At the ML-hybrid DFT (HSE06) level, BrCsO₆Sb₄ in Fddd shows an ε_inf of 3.99. At the ML-DFT (r2SCAN) level, Ca₂ClCs₂F₂N in R-3m shows a r2SCAN electronic dielectric constant of 3.34. According to ML-hybrid DFT (HSE06), Ga₂O₉Rh₂Sc₂ in P2₁ has an ε_inf of 4.93. According to ML-hybrid DFT (HSE06), K5La6Mn4Au5O20 in Pmmm has an ε_inf of 4.72. At the ML-hybrid DFT (HSE06) level, CuO₄Y₂ in I4/mmm shows an ε_inf of 4.54. According to ML-DFT (r2SCAN), BeS₅Sr₂Zr in R-3 has a r2SCAN electronic dielectric constant of 6.10. According to ML-r2SCANh, Br₈Li₂OSTa₂ in P4/n has an ε_inf of 3.82. According to ML-DFT (r2SCAN), Li₃PaS₄ in P2/c has a r2SCAN electronic dielectric constant of 5.83. According to ML-DFT (r2SCAN), O₆SeSiSr in P-6c2 has a r2SCAN electronic dielectric constant of 3.24. At the ML-DFT (r2SCAN) level, Ba₂MgO₆Te in I4/m shows a r2SCAN electronic dielectric constant of 3.74. At the ML-hybrid DFT (HSE06) level, Ca₃O₅Ti in P1 shows an ε_inf of 3.54. According to ML-DFT (r2SCAN), Na₈O₁₀STe in P-1 has an ε_inf of 2.62. According to ML-r2SCAN+U, CoAlS3 in R-3 has an ε_inf of 11.0. At the ML-hybrid DFT (HSE06) level, CaCl₄Mg in Ima2 shows an ε_inf of 2.72. According to ML-DFT (r2SCAN), HfMgNi₃O₁₂Ti₃ in R3m has a r2SCAN electronic dielectric constant of 5.15. According to ML-DFT (r2SCAN), AlHfNO₇P₂ in P4₁ has a r2SCAN electronic dielectric constant of 3.17. At the ML-DFT (r2SCAN) level, Bi₂La₃O₁₅Yb₅ in P4₃32 shows a r2SCAN electronic dielectric constant of 4.71. At the ML-hybrid DFT (HSE06) level, CrF₄K in I4/mcm shows an ε_inf of 2.10. At the ML-DFT (r2SCAN) level, GaLi₂O₈RhTi₂ in Cmc2₁ shows a r2SCAN electronic dielectric constant of 5.15. According to ML-r2SCAN and r2SCAN+rVV10, MgCd4Se5 in I-4m2 has an ε_inf of 5.91. According to ML-hybrid DFT (HSE06), Al₄LaO₁₂Y₃ in R32 has an ε_inf of 3.80. At the ML-DFT (r2SCAN) level, Ga₈PSb₇ in F-43m shows a r2SCAN electronic dielectric constant of 14.8. According to ML-r2SCAN and PBEsol+U, KSiTe₂ in Fmm2 has an ε_inf of 5.67. At the ML-hybrid DFT (HSE06) level, BaCa₂GeO₇Ti in C2/c shows an ε_inf of 3.79.